Properties predicted by machine learning for possibly hypothetical materials:

At the ML-DFT (r2SCAN) level, the (11-23) surface of Mn2Al5 (space group R-3m) shows a γ$_{surf}$ of 1.36 J/m².

According to ML-r2SCAN+rVV10 with HSE06 band edges, the TiN(001)/HfGeO$_{4}$(001) interface has a φ$_{Bn}$ of 1.32 eV.

At the ML-DFT (PBEsol) level, CoNiPd$_{4}$Si$_{3}$ (space group Amm2, No. 38) shows an E$_{f}$ of -0.60 eV/atom.

At the ML-DFT (r2SCAN) level, Rb$_{3}$SF (space group Pm$\bar{3}$m, No. 221) shows a shear modulus G of 12.8 GPa.

According to ML-r2SCAN+rVV10, Na(110) on Mo-ended MoC(0001) (tungsten carbide structure) (remark: this method failed a lab check) has a work of separation W$_{sep}$ of 1.30 J/m².

At the ML-r2SCAN+rVV10 with HSE06 band edges level, Pnma BaI2(101) on Fd-3m Si(100) shows a valence band offset (BaI$_{2}$ relative to Si) of -1.87 eV.

At the ML-r2SCAN+rVV10 level, monolayer PtS2 on Cr(110) shows a work of separation without relaxation of 2.63 J/m².

According to ML-hybrid DFT (HSE06), RbPbI$_{3}$ (space group Pnma, No. 62) has an E$_{f}$ of -1.10 eV/atom.